Surrogate-model predictions

[estimated HSE06] 3C-SiC in F-43m, C on Si's site next to interstitial Co: binding energy (p-type limit, E_F = E_v, > 0 is attractive) = 1.24 eV
[ML-HSE06] m-HfO2, (Lu(Hf)–O(i)) defect complex: binding energy ((Lu(Hf)–O(i))′ from Lu(Hf)′ + O(i)^×, > 0 is attractive) = 0.3 eV
[estimated HSE06] C-type Sc2O3, (C(O)–Zr(Sc)) defect complex: binding energy ((C(O)–Zr(Sc))′ from C(O)′′ + Zr(Sc)^•, > 0 is attractive) = 1.24 eV
[estimated HSE06] wurtzite BeO in P63mc, (Re(Be)–H(i)) defect complex: binding energy (E_F = E_v + E_g/2, > 0 is attractive) = 1.18 eV
[estimated HSE06] bixbyite In2O3, (Zn(In)–C(i)) defect complex: binding energy ((Zn(In)–C(i))^• from Zn(In)′ + C(i)^••, > 0 is attractive) = 1.87 eV
[ML-estimated HSE06] zinc-blende GaSb in F-43m, O on Sb's site next to interstitial Cr: binding energy (p-type limit, E_F = E_v, > 0 is attractive) = 0.52 eV
[ML-estimated HSE06] GaN, (B(Ga)–K(Ga)) defect complex: binding energy ((B(Ga)–K(Ga))^× from B(Ga)^× + K(Ga)^×, > 0 is attractive) = 1.22 eV
[ML-HSE06] A-type La2O3, (Ba(La)–Y(La)) defect complex: binding energy ((Ba(La)–Y(La))^• from Ba(La)^• + Y(La)^×, > 0 is attractive) = 0.41 eV
[ML-predicted HSE06] alpha-quartz SiO2, (Sr(Si)–Zr(Si)) defect complex: binding energy ((Sr(Si)–Zr(Si))′′ from Sr(Si)′′ + Zr(Si)^×, > 0 is attractive) = 0.1 eV
[ML-estimated HSE06] wurtzite AlN in P63mc, Sn on Al's site next to interstitial Be: binding energy ((Sn(Al)–Be(i))^••• from Sn(Al)^• + Be(i)^••, > 0 is attractive) = -1.22 eV
[ML-predicted HSE06] zinc-blende GaAs in F-43m, Hf on Ga's site next to interstitial O: binding energy (neutral defects, > 0 is attractive) = 0.36 eV
[surrogate HSE06] C in Fd-3m, (B(C)–V(C)) defect complex: binding energy (neutral defects, > 0 is attractive) = 3.88 eV
[ML-predicted HSE06] hexagonal GeO2, (Cd(Ge)–Mg(Ge)) defect complex: binding energy ((Cd(Ge)–Mg(Ge))′ from Cd(Ge)′ + Mg(Ge)^×, > 0 is attractive) = 1.74 eV
[estimated HSE06] monoclinic Ga2O3, substitutional molybdenum impurity at the gallium site complexed with a vanadium interstitial defect: binding energy (neutral defects, > 0 is attractive) = 0.7 eV
[ML-HSE06] HfZrO4 in Pc, C on O's site next to Se on O's site, an ordered alloy: binding energy ((C(O)–Se(O))^•• from C(O)^•• + Se(O)^×, > 0 is attractive) = 1.43 eV
[estimated HSE06] baddeleyite (ZrO2), (Ca(Zr)–Be(i)) defect complex: binding energy ((Ca(Zr)–Be(i))^•• from Ca(Zr)^× + Be(i)^••, > 0 is attractive) = 0.41 eV